crystal, space group, theory, universal elastic anisotropy (A_U)
ScRu6Al5, Cmmm, ML-DFT (r2SCAN), 0.073
C₆H₆CoN₈O₄, "P2₁/c, no. 14", ML-r²SCAN+rVV10, 3.2
Mn₄C₂SeS, "P-6m2, no. 187", ML-DFT (r2SCAN), 0.120
Hf₄NiAs, "I422, no. 97", ML-r²SCAN+rVV10, 0.84
La₂CoPdGe₄, "Amm2, no. 38", ML-DFT (r2SCAN), 0.175
Be₃Si₅Mo₄, "P6₃/mmc, no. 194", ML-DFT (r2SCAN), 0.048
Zn₃Ag₄Sn₂, "P-3m1, no. 164", ML-DFT (r2SCAN), 9.3
Li₂Ge₂O₅, "P1, no. 1", ML-DFT (r2SCAN), 1.02
SrAgF₄, "I4/mcm, no. 140", ML-DFT (r2SCAN), 0.217
Lu₂CoTe₂O₉, "P-43m, no. 215", ML-DFT (r2SCAN), 0.47
CaY₃N₂, "P-3m1, no. 164", ML-DFT (r2SCAN), 6.1
Se₂Si₂SbP₃, "C2, no. 5", ML-DFT (r2SCAN), 2.24
Ti₃Fe₂Y, "P4/mmm, no. 123", ML-DFT (r2SCAN), 0.46
Rb₂TcCl₆, "P-3m1, no. 164", ML-DFT (r2SCAN), 0.46
La₁₄Ge₇Ir₂, "R-3m, no. 166", ML-DFT (r2SCAN), 0.39
Ca7Pt20B14, Fmmm, ML-DFT (r2SCAN), 0.51
CaRhIn2, P4/nmm, ML-r²SCAN+rVV10, 0.88
AuSn2Sb2, Pbam, ML-DFT (r2SCAN), 2.40
CoHf11, Cmmm, ML-DFT (r2SCAN), 0.32
Mg3Au2Zn2, Cmmm, ML-DFT (r2SCAN), 1.70
C₂₆H₃₁NO₃, "P1, no. 1", ML-r²SCAN+rVV10, 2.42
Al₄DySb₅, "P4mm, no. 99", ML-r²SCAN+rVV10, 0.80
MgAu₂S₄, "I4₁/a, no. 88", ML-DFT (r2SCAN), 2.39
C₁₂H₆N₂O₄Pb, "Pmn2₁, no. 31", ML-r²SCAN+rVV10, 5.9